Values estimated by a neural network for real and hypothetical materials:

SnHf4O10 in I4/mmm, (105) surface; ML-r2SCAN; ionization potential 7.1 eV
Al1 Cl1 O3 Ti1(100) surface in C2/m, #12; ML-r2SCAN+rVV10; ionization potential 8.4 eV